# Estimates from a network trained on simulations

When amorphous Ag–Sb–Te–S (15 at.% Ag, 8 at.% Sb, 2 at.% Te and 75 at.% S) is calculated with ML-r2SCAN+rVV10 (remark: a learned potential made the glass), the mass density is 3.62 g/cm³.
When amorphous Sb33Ge28Te39 is calculated with ML-r2SCAN+rVV10 (remark: a learned potential made the glass), the mass density is 5.76 g/cm³.
We ran ML-r²SCAN on amorphous Co–Nb–B (48 at.% Co, 8 at.% Nb and 44 at.% B) (remark: a learned potential made the glass) and found that its mass density is 7.63 g/cm³.
When amorphous tin gallium indium oxide (Sn0.46Ga0.36In0.18O1.73) is calculated with ML-r2SCAN+rVV10 (remark: a learned potential made the glass), the mass density is 6.27 g/cm³.
When amorphous W0.57Si0.43Ox is calculated with ML-r2SCAN+rVV10 (remark: a learned potential made the glass), the mass density is 4.27 g/cm³.
We ran ML-r2SCAN+rVV10 on amorphous Zr0.47Ti0.28Lu0.25Ox (remark: a learned potential made the glass) and found that its mass density is 6.06 g/cm³.
When amorphous Sb–Se–S (19 at.% Sb, 45 at.% Se and 36 at.% S) is calculated with ML-r2SCAN+rVV10 (remark: a learned potential made the glass), the mass density is 4.02 g/cm³.
When amorphous W58Pb35Ti7 oxide is calculated with ML-r2SCAN+rVV10 (remark: a learned potential made the glass), the mass density is 6.92 g/cm³.
We ran ML-r2SCAN+rVV10 on amorphous Ti0.65Zr0.24La0.11Ox (remark: a learned potential made the glass) and found that its mass density is 4.67 g/cm³.
We ran ML-r2SCAN+rVV10 on amorphous PZrOx (P:Zr = 93:7) (remark: a learned potential made the glass) and found that its mass density is 2.71 g/cm³.
When amorphous Hf0.67Ta0.26Al0.07Ox is calculated with ML-r2SCAN+rVV10 (remark: a learned potential made the glass), the mass density is 8.75 g/cm³.
When amorphous Ga0.51Zn0.4Ge0.09Ox is calculated with ML-r2SCAN+rVV10 (remark: a learned potential made the glass), the mass density is 5.22 g/cm³.
When amorphous Fe–W–P (78 at.% Fe, 13 at.% W and 9 at.% P) is calculated with ML-r²SCAN (remark: a learned potential made the glass), the mass density is 9.42 g/cm³.
We ran ML-r2SCAN+rVV10 on amorphous Si0.7B0.17Al0.13Ox (remark: a learned potential made the glass) and found that its mass density is 2.19 g/cm³.
When amorphous Ti49Ge28Nb16Al7 oxide is calculated with ML-r2SCAN+rVV10 (remark: a learned potential made the glass), the mass density is 4.00 g/cm³.
We ran ML-r2SCAN+rVV10 on amorphous Sb24P14Te62 (remark: a learned potential made the glass) and found that its mass density is 5.55 g/cm³.